{"formula": "NiSi₂(110)/single-layer BiOI contact", "xc": "ML-r²SCAN+rVV10", "unrelaxed work of separation [J/m²]": 0.3}
{"formula": "Pd₂SrP₄", "sg": "No. 70", "xc": "ML-r²SCAN", "plasma frequency [eV]": 3.0}
{"formula": "FeP4", "sg": "P21/c", "case": "interstitial H, in the growth that favours it most", "xc": "ML-r²SCAN with HSE06 band edges", "remark": "further charges may be stable", "formation energy with Fermi level in mid gap [eV]": 1.5}
{"formula": "NiCu₂Co₃F₉", "sg": "No. 51", "xc": "ML-HSE", "predicted band gap [eV]": 2.5}
{"formula": "Hf", "sg": "Im-3m", "case": "dilute Mg solute", "xc": "ML-r²SCAN", "heat of solution from its element [eV]": 0.4}
{"formula": "WGa", "sg": "P213", "xc": "ML-r²SCAN", "predicted band gap [eV]": 0.0}
{"formula": "UCu₅O₆", "sg": "No. 12", "xc": "ML-HSE", "predicted band gap [eV]": 2.2}
{"formula": "zirconium (Zr)", "sg": "No. 141", "case": "dilute limit of Al doping", "xc": "ML-r²SCAN", "heat of solution from its element [eV]": -0.8}